ML estimates for materials that may not exist (not first-principles results)

[ML-r2SCAN+rVV10] GdK₃Br₃Cl₃ [P2₁], (102̄) facet, from the bulk band edges: E_vac − E_VBM = 6.59 eV
[ML-HSE06 hybrid DFT] VRbP₂S₇ [C2], (101) facet, from the bulk band edges: E_vac − E_VBM = 6.29 eV
[ML-r2SCAN meta-GGA] La₂Ni₂O₅ (lanthanum nickel oxide) [C2/c], (001) facet, from the bulk band edges: E_vac − E_VBM = 4.57 eV
[ML-r2SCAN+U] LuWO₄ (lutetium tungsten oxide) [Cmmm], (201) facet, from the bulk band edges: E_vac − E_VBM = 5.30 eV